According to ML-hybrid DFT (HSE06), a (10-4) slab of Pd3(PO4)2 in P21/c (from the bulk band edges) has an ionization potential of 7.65 eV.
At the ML-DFT (r2SCAN) level, a (001) slab of ordered Ga0.5Al0.5P in P-4m2 (from the bulk band edges) shows an ionization potential of 5.31 eV.
According to ML-hybrid DFT (HSE06), a (001) slab of zinc indium gallium sulfide ZnInGaS4 in P21/m (from the bulk band edges) has an ionization potential of 7.00 eV.
At the ML-hybrid DFT (HSE06) level, a (100) slab of calcium difluoride in Pbcn (from the bulk band edges) shows an ionization potential of 10.10 eV.